Surrogate-model predictions

Task: estimate the ML-HSE06 hybrid DFT result for a nitrogen–arsenic defect pair (N_i–As_O) in zincite (ZnO).
Answer: binding energy Eb for (As_O-N_i)⁺³ formed from As_O⁺¹ + N_i⁺² (> 0 is attractive) 1.22 eV

Q: What does surrogate HSE06 hybrid DFT give for a cobalt–strontium defect pair (Co_i–Sr_Zr) in HfZrO4 in Pc (alloy with ordered site occupancy)?
A: The binding energy Eb for (Sr_Zr-Co_i)⁻¹ formed from Sr_Zr⁻² + Co_i⁺¹ (> 0 is attractive) is 0.63 eV.

Q: What does ML-estimated HSE06 hybrid DFT give for a carbon–silver defect pair (C_Si–Ag_Si) in α-quartz SiO2?
A: The binding energy Eb for (Ag_Si-C_Si)⁺¹ formed from Ag_Si⁰ + C_Si⁺¹ (> 0 is attractive) is 1.67 eV.

Q: What does ML-HSE06 hybrid DFT give for a scandium–molybdenum defect pair (Sc_In–Mo_In) in c-In2O3?
A: The binding energy Eb for (Mo_In-Sc_In)⁺³ formed from Mo_In⁺³ + Sc_In⁰ (> 0 is attractive) is 0.15 eV.

Task: estimate the surrogate HSE06 hybrid DFT result for Na on Al's site next to Y on Al's site in α-Al2O3 in R-3c.
Answer: binding energy Eb for (Na_Al-Y_Al)⁻² formed from Na_Al⁻² + Y_Al⁰ (> 0 is attractive) 0.17 eV

Task: estimate the ML-estimated HSE06 hybrid DFT result for a nickel–lithium defect pair (Ni_i–Li_Hf) in HfO2 in Pca2_1.
Answer: binding energy Eb for (Li_Hf-Ni_i)⁺² formed from Li_Hf⁰ + Ni_i⁺² (> 0 is attractive) 2.69 eV

Q: What does ML-predicted HSE06 hybrid DFT give for an yttrium–fluorine defect pair (Y_Ga–F_O) in InGaZnO4 in P2/m (alloy with ordered site occupancy)?
A: The binding energy Eb for neutral pair from neutral constituents (> 0 is attractive) is 0.25 eV.

Q: What does surrogate HSE06 hybrid DFT give for a zinc–antimony defect pair (Zn_Ti–Sb_Ti) in rutile TiO2?
A: The binding energy Eb for Fermi energy at mid-gap (> 0 is attractive) is 0.17 eV.

Q: What does ML-predicted HSE06 hybrid DFT give for a selenium–iron defect pair (Se_As–Fe_Ga) in ZB GaAs?
A: The binding energy Eb for (Fe_Ga-Se_As)⁰ formed from Fe_Ga⁻¹ + Se_As⁺¹ (> 0 is attractive) is 0.62 eV.

Task: estimate the ML-HSE06 hybrid DFT result for Ba on Zr's site next to interstitial H in monoclinic ZrO2 in P21/c.
Answer: binding energy Eb for Fermi energy at the conduction band edge (> 0 is attractive) 0.13 eV

Task: estimate the ML-HSE06 hybrid DFT result for Nb on In's site next to interstitial O in CuAu-I ordered InGaAs2 in P-4m2 (an ordered alloy).
Answer: binding energy Eb for (Nb_In-O_i)⁰ formed from Nb_In⁰ + O_i⁰ (> 0 is attractive) 0.35 eV

Task: estimate the estimated HSE06 hybrid DFT result for a lithium–cadmium defect pair (Li_i–Cd_In) in zinc-blende InP.
Answer: binding energy Eb for Fermi energy at mid-gap (> 0 is attractive) 0.43 eV

Q: What does estimated HSE06 hybrid DFT give for a scandium–beryllium defect pair (Sc_C–Be_Si) in 4H-SiC?
A: The binding energy Eb for (Be_Si-Sc_C)⁺² formed from Be_Si⁰ + Sc_C⁺² (> 0 is attractive) is 3.39 eV.

Q: What does ML-predicted HSE06 hybrid DFT give for a zirconium–silicon defect pair (Zr_Sn–Si_Sn) in rutile SnO2?
A: The binding energy Eb for (Si_Sn-Zr_Sn)⁺² formed from Si_Sn⁺¹ + Zr_Sn⁺¹ (> 0 is attractive) is 0.2 eV.

Q: What does ML-predicted HSE06 hybrid DFT give for a scandium–nitrogen defect pair (Sc_Ge–N_O) in alpha-quartz GeO2?
A: The binding energy Eb for (N_O-Sc_Ge)⁻² formed from N_O⁻¹ + Sc_Ge⁻¹ (> 0 is attractive) is -1.3 eV.

Q: What does estimated HSE06 hybrid DFT give for a hafnium–hafnium defect pair (Hf_La–Hf_La) in hexagonal La2O3?
A: The binding energy Eb for neutral pair from neutral constituents (> 0 is attractive) is 0.53 eV.